Neural-network predictions for materials that may not exist (not first-principles results):

ML-r2SCAN+rVV10 predicts that amorphous Si17.7Sr11.9Mg11.5O58.8 (remark: a learned potential made the glass) has a tensile modulus of 76 GPa. ML-r2SCAN+rVV10 predicts that amorphous Y29.9Al11.3B2.2O40.3N16.4 (remark: a learned potential made the glass) has a tensile modulus of 113 GPa. ML-r2SCAN+rVV10 gives amorphous Hf48Ta23Co19Al10 oxide (remark: a learned potential made the glass) a tensile modulus of 128 GPa. ML-r2SCAN+rVV10 predicts that amorphous Sb65Te35 (remark: a learned potential made the glass) has a tensile modulus of 25.9 GPa. ML-r2SCAN meta-GGA predicts that amorphous tantalum-strontium-zirconium (53 at.% Ta, 31 at.% Sr and 16 at.% Zr) (remark: a learned potential made the glass; the modulus is about 15% above a fully relaxed glass's) has a tensile modulus of 39.7 GPa. ML-r2SCAN+rVV10 predicts that amorphous Si31.7Ca6.3Al3.8O23.9N34.4 (remark: a learned potential made the glass) has a tensile modulus of 155 GPa. ML-r2SCAN+rVV10 predicts that amorphous Ta23.8Zr4.1Ti1.5O70.6 (remark: a learned potential made the glass) has a tensile modulus of 97 GPa. ML-r2SCAN meta-GGA gives amorphous Ti75B17C8 (remark: a learned potential made the glass; the modulus is about 15% above a fully relaxed glass's) a tensile modulus of 135 GPa. ML-r2SCAN meta-GGA predicts that amorphous Co63B14Hf23 (remark: a learned potential made the glass; the modulus is about 15% above a fully relaxed glass's) has a tensile modulus of 154 GPa. ML-r2SCAN+rVV10 predicts that amorphous Sc19.5P14.7O65.9 (remark: a learned potential made the glass) has a tensile modulus of 85 GPa. ML-r2SCAN meta-GGA gives amorphous Mo54Co35B6P5 (remark: a learned potential made the glass; the modulus is about 15% above a fully relaxed glass's) a tensile modulus of 181 GPa. ML-r2SCAN+rVV10 gives amorphous B21.3Si9.9Y6.8O62 (remark: a learned potential made the glass) a tensile modulus of 58 GPa.